* Ba₂Ga₂Ge₂O (space group #139): ML-r2SCAN Young's modulus 75 GPa
* GaVO4 (space group Cmcm): ML-r2SCAN Young's modulus 162 GPa
* Ag2Al2TeS3 (space group C2): ML-r²SCAN+rVV10 Young's modulus 49.3 GPa
* Ta₃Ga₂Sn₂Rh₅ (space group #148): ML-r2SCAN Young's modulus 177 GPa
* Ca₃Os₄In (space group #229): ML-r2SCAN Young's modulus 103 GPa
* Mg₂Au₄Ga₃Sn (space group #115): ML-r2SCAN Young's modulus 47.0 GPa
* TiGe₄Te₇S₂ (space group #156): ML-r²SCAN+rVV10 Young's modulus 38.0 GPa
* YPb2Bi2 (space group Im-3m): ML-r2SCAN Young's modulus 30.9 GPa
* SrTa₂O₄ (space group #51): ML-r2SCAN Young's modulus 225 GPa
* ZnGa₂Si₂Te₂S (space group #164): ML-r²SCAN+rVV10 Young's modulus 57 GPa
* Ni₄Re₄H (space group #123): ML-r2SCAN Young's modulus 343 GPa
* LiGa₂Ge₂ (space group #122): ML-r2SCAN Young's modulus 67 GPa